# A fitted model's guesses

When ML GeSe on a Ru(10-10) electrode is calculated with ML-r2SCAN+rVV10, the unrelaxed work of separation W_sep is 3.93 J/m².